These calculated values have been blurred a little, so none is exact.

Evaluating the transition level below conduction band (+1/0) for a nearest-neighbor Al_{Si}–H_{i} pair in sinoite (disilicon dinitride oxide) with approximate HSE06 hybrid DFT gives 6.41 eV.
In approximate HSE06 hybrid DFT, the migration barrier (within the (0 0 1) plane) associated with Mg migration by the interstitial mechanism in BeO (P63mc, wurtzite, charge +2) (remark: In r2SCAN a form with the displaced host atom further from the guest, or the host further rearranged, lies up to 0.2 eV below the lowest compact form) is about 0.76 eV.
For a nearest-neighbor F_{O}–Zr_{Al} pair in alpha-alumina, approximate PBE0 gives the transition level above valence band (0/-1) as 7.59 eV.
For the segregation energy (from the interior of Si0.75Ge0.25) for the Si/Si0.75Ge0.25(001) heterostructure with Ga replacing an interfacial Ge or Si atom (areal density 0.83 × 10¹⁴ cm⁻²) (remark: the alloy is an ordered stand-in), the approximate r2SCAN meta-GGA value is about 0.0 eV.
For migration of the Sb interstitial in tetragonal tin dioxide (SnO2) (P4_2/mnm, #136, rutile, charge state +3), the approximate r2SCAN meta-GGA upper bound on the migration barrier (in all three dimensions) is 2.13 eV.
For a F_{O} center in alpha-quartz silica, the approximate HSE06 hybrid DFT metastable transition level below conduction band (0/-1) is about 2.99 eV.
With approximate PBE0, the binding energy (positive if they attract) (Sc_Zr(-1) + v_O(+2) → Sc_Zr–v_O(+1)) for a nearest-neighbor Sc_{Zr}–v_{O} pair in monoclinic zirconia (P2_1/c, #14) is 0.9 eV.
We consider migration of the Pd interstitial in cubic YAG (Y3Al5O12) (Ia-3d, #230, garnet, charge state +2), for which the approximate r2SCAN meta-GGA migration barrier (in all three dimensions) is 0.76 eV.
The approximate HSE06+SOC value of the segregation energy from the bulk for a-Hf0.50Si0.50/Si contact sample 3 with interstitial P in the film (site 2, neighbors: 3 Hf, 5 Si) (remark: the film changed) is 0.0 eV.
What does approximate HSE06 hybrid DFT give for the transition level above valence band (+1/0) of a nearest-neighbor Lu_{Hf}–v_{O} pair in monoclinic hafnium oxide (P2_1/c, #14)? 3.91 eV.
With approximate HSE06 hybrid DFT, the transition level above valence band (+2/+1) for a nearest-neighbor C_{Si}–K_{i} pair in alpha-quartz silica is about 1.29 eV.
The binding energy (positive if they attract) (between neutral defects) that approximate HSE06 hybrid DFT assigns to a nearest-neighbor C_{S}–F_{S} pair in 2H-molybdenum disulfide is about 0.36 eV.
This section concerns Lu2WO6 (101) with a NdN (100) overlayer (remark: 4f levels left out), whose valence offset (film less substrate) in approximate r2SCAN+rVV10 with HSE06 band edges is about 3.4 eV.
The value we adopt for the approximate HSE06 hybrid DFT transition level below conduction band (+1/0) of a nearest-neighbor Ge_{C}–O_{C} pair in cubic diamond (carbon) is about 2.92 eV.
Property: hole barrier from the lower sheet into the upper; system: In2Se3-up on BiI3 (remark: this method failed a lab check: barrier for holes); approximate r2SCAN+rVV10 with HSE06 band edges value: about -0.3 eV.
With the approximate HSE06 hybrid DFT functional, the segregation energy (from the interior of Si) for the Si0.5Ge0.5/Si(111) heterostructure with an interfacial Ge or Si atom replaced by C (areal density 1.95 × 10¹⁴ cm⁻²) (remark: the alloy is an ordered stand-in) works out to -0.04 eV.
Property: metastable transition level below conduction band (-2/-3); system: a nearest-neighbor La_{Hf}–Sr_{Hf} pair in monoclinic hafnium oxide (P2_1/c, #14); approximate HSE06 hybrid DFT value: about 3.83 eV.
Property: electron barrier; system: CaSi on diamond(001) (remark: this method failed its lab check); approximate r2SCAN with HSE06 band edges value: 4.1 eV.
